ML estimates for materials that may not exist.

With ML-r²SCAN shifted to the HSE06 gap, we obtain for Hg3TiSe2F6 [P-3m1] a long-wavelength birefringence of 0.138.
With ML-r²SCAN shifted to the HSE06 gap, we obtain for Fr2KGa3F12 [R-3m] a refractive index along the c axis at 589 nm of 1.48.